| Formula | Space group | System | Theory | Remark | Result |
|---|---|---|---|---|---|
| CaIr deposited on a-ZrO<sub>2</sub>, with 4.5 O/nm² at the interface | - | - | ML-DFT-r2SCAN | a learned potential made the glass; this method failed a lab check | metal gate effective work function 3.65 eV |
| Yb<sub>3</sub>VSe<sub>5</sub> | P-3c1 | - | ML-r2SCAN+rVV10 | - | shear elastic modulus 33.2 GPa |
| CoSi3Ag6Pt2 | R3m | - | ML-DFT-r2SCAN | - | plasma energy ħω_p 4.65 eV |
| MnFe<sub>3</sub> | P6<sub>3</sub>/mmc | (11-20) surface plane | ML-DFT-r2SCAN | - | work function 4.18 eV |
| AgRbHgSiSe<sub>4</sub> | I-4 | v<sub>Si</sub> | ML-DFT-HSE06 | further charges may be stable | transition level ε(-1/0) measured from the VBM 0.98 eV |
| a-Ge<sub>23</sub>S<sub>53</sub>Te<sub>24</sub> | - | - | ML-r2SCAN+rVV10 | a learned potential made the glass | ΔE<sub>form</sub> -0.15 eV/atom |
| MnCo<sub>3</sub>Si<sub>2</sub>Te<sub>8</sub> | P-6 | - | ML-DFT-HSE06 | - | estimated bandgap energy 0.00 eV |
| Ca2NiWO6 | R3 | - | ML-DFT-HSE06 | - | ε<sub>s</sub> 18.7 |
| Tl<sub>2</sub>Cd<sub>3</sub>(SeO<sub>4</sub>)<sub>3</sub>(OH)<sub>2</sub>·4H<sub>2</sub>O | Cmc2<sub>1</sub> | - | ML-DFT-r2SCAN | - | bulk modulus K 36.2 GPa |
| ordered In<sub>0.25</sub>Al<sub>0.75</sub>N | P-43m | H<sub>i</sub> | ML-r2SCAN with HSE06 band edges | further charges may be stable | transition level ε(0/+1) measured from the VBM 3.29 eV |
| C<sub>49</sub>-TiSi<sub>2</sub>/AlN(0001) | - | - | ML-DFT-r2SCAN | - | areal energy density of the interface 2.02 J/m² |
| a-Ge<sub>22</sub>Se<sub>68</sub>Te<sub>10</sub> | - | - | ML-DFT-r2SCAN | a learned potential made the glass | low-frequency dielectric constant 9.3 |
| LiMnAl2 | P4/mmm | (101) surface | an ML model of the study of adsorption in HSE06+D4 (starting from r2SCAN's structures) | - | oxygen adsorption energy E<sub>ads</sub> at the HSE06-D4 level -1.86 eV |
| AlGaAs (56.25% Al)/Si<sub>0.28125</sub>Ge<sub>0.59375</sub>Sn<sub>0.125</sub> interface, pseudomorphic on GaAs<sub>0.125</sub>Sb<sub>0.875</sub>(001) | - | - | ML-HSE06+SOC | this method failed a lab check | conduction band offset ΔE<sub>c</sub> (positive if lower in Al<sub>0.5625</sub>Ga<sub>0.4375</sub>As) -0.38 eV |
| a-Al<sub>2</sub>O<sub>3</sub>-La<sub>2</sub>O<sub>3</sub>-Y<sub>2</sub>O<sub>3</sub>-SiO<sub>2</sub> (29.4 mol% Al<sub>2</sub>O<sub>3</sub>, 21 mol% La<sub>2</sub>O<sub>3</sub> and 17.6 mol% Y<sub>2</sub>O<sub>3</sub>, balance SiO<sub>2</sub>) | - | - | ML-DFT-r2SCAN | a learned potential made the glass | energy of formation per atom -3.41 eV/atom |
| SrSi<sub>4</sub>O<sub>9</sub> | Ama2 | - | ML-DFT-r2SCAN | - | E<sub>form</sub> -3.08 eV/atom |
| a-Sb<sub>52</sub>Se<sub>41</sub>Te<sub>7</sub> | - | - | ML-r2SCAN+rVV10 | a learned potential made the glass | ΔE<sub>form</sub> -0.09 eV/atom |
| a-Bi<sub>12</sub>S<sub>81</sub>Se<sub>7</sub> | - | - | ML-r2SCAN+rVV10 | a learned potential made the glass | Young's modulus of elasticity 12.4 GPa |
| Y<sub>2</sub>Pu<sub>3</sub>O<sub>9</sub> | P-3c1 | - | ML-DFT-HSE06 | - | estimated bandgap energy 2.49 eV |
| amorphous Si86Y7Al7 oxynitride with 36% N | - | - | ML-DFT-r2SCAN | a learned potential made the glass | estimated energy gap including band tails 3.57 eV |
| 1L-PdSe<sub>2</sub> contacted by Al(111) | - | - | ML-r2SCAN+rVV10 | - | unrelaxed work of separation W<sub>sep</sub> 2.28 J/m² |
| BaHf<sub>0.5</sub>Ge<sub>0.5</sub>O<sub>3</sub>/KTa<sub>0.5</sub>Nb<sub>0.5</sub>O<sub>3</sub> interface, pseudomorphic on SrSn<sub>0.5</sub>Ti<sub>0.5</sub>O<sub>3</sub>(001) | - | - | an ML model of a dielectric-dependent hybrid+SOC | this method failed a lab check | valence band offset ΔE<sub>v</sub> (positive if lower in KTa<sub>0.5</sub>Nb<sub>0.5</sub>O<sub>3</sub>) -0.16 eV |
| LuInO<sub>3</sub> | P-62m | Lu vacancy diffusion, ion charge: 3, path: the easiest | ML-r2SCAN on a learned potential's paths | - | diffusion barrier 2.79 eV |
| Al<sub>4</sub>SiN<sub>4</sub> | I-42m | - | ML-DFT-r2SCAN | - | bulk modulus K 178 GPa |
| BiOBr | P4/nmm | interstitial O, in the growth that favours it most | ML-r2SCAN+rVV10 with HSE06 band edges | further charges may be stable | energy of defect formation with the Fermi level at the gap centre 2.20 eV |
| Ti4InGa3 | Fmmm | - | ML-DFT-r2SCAN | - | estimated bandgap energy 0.00 eV |
| CaSb2Nb2O9 | Cmc21 | - | ML-DFT-r2SCAN | - | average LTC at 300 K excluding isotope scattering, from r2SCAN Boltzmann transport calculations 1.40 W m⁻¹ K⁻¹ |
| Pd<sub>5</sub>Si | C2/m | (023) surface plane | ML-r2SCAN+rVV10 | - | E<sub>surf</sub> 1.82 J/m² |
| Ba2FeSe3 | Pnma | at 300 K | ML-r2SCAN+rVV10 | - | isotope-pure lattice thermal conductivity (LTC) 1.92 W m⁻¹ K⁻¹ |
| Sr2MgIn8 | Im-3m | - | ML-DFT-r2SCAN | - | plasma energy ħω_p 5.46 eV |
| Bi<sub>6</sub>WO<sub>12</sub> | R-3 | Bi vacancy diffusion, ion charge: 3, path: the easiest | ML-HSE06 on a learned potential's paths | - | diffusion barrier 1.53 eV |
| cubic Cu<sub>3</sub>NbS<sub>4</sub>(100) covered by trigonal Mg<sub>3</sub>Sb<sub>2</sub>(0001) | - | - | ML-r2SCAN+rVV10 with HSE06 band edges | - | valence band offset ΔE<sub>v</sub> (positive if lower in Cu<sub>3</sub>NbS<sub>4</sub>) 2.29 eV |